Machine-learning estimates, not calculations

R-3m Bi(01-12) on Pm-3m VTc(100); estimated r²SCAN+rVV10; work per unit area to separate the interface into two free surfaces: 3.1 J m-2
Cu (100)/ScNi2 (111); estimated r²SCAN+rVV10; work per unit area to separate the interface into two free surfaces: 3.8 J m-2